Estimates from a network trained on simulations for possibly hypothetical materials:

Crystal; Symmetry; Method; Result
AcLiSe2; P21/c; ML-DFT (r2SCAN); electronic permittivity by r2SCAN 5.86
HgBe2Se3; Cc; ML-r²SCAN and r²SCAN+rVV10; electronic permittivity 7.06
SrCN2; C2/m; ML-hybrid DFT (HSE06); electronic permittivity 3.02
Cu3TaTe3S; R3m, No. 160; ML-r²SCAN and r²SCAN+rVV10; electronic permittivity 7.97
Li2SrCeF8; I-4, No. 82; ML-DFT (r2SCAN); electronic permittivity by r2SCAN 2.50
Ba4In2Te7; Cmcm, No. 63; ML-hybrid DFT (HSE06); electronic permittivity 6.52
Te2Rh2Se2S5; P43212, No. 96; ML-HSE06, on the structure from r²SCAN+rVV10; electronic permittivity in HSE06 12.8
Cs2Tl2TeSe; P63/mmc, No. 194; ML-r²SCAN and r²SCAN+rVV10; electronic permittivity 6.43
Fr2CsI6Br3; P3, No. 143; ML-r²SCAN and r²SCAN+rVV10; electronic permittivity 3.92
La3Zn3Ag3Te6SeS2; Cmcm, No. 63; ML-hybrid DFT (HSE06); electronic permittivity 8.5
Hg3Se2Cl2; I213, No. 199; ML-r²SCAN and r²SCAN+rVV10; electronic permittivity 5.54
SrCrTeO6; P312, No. 149; ML-r²SCANh; electronic permittivity 3.72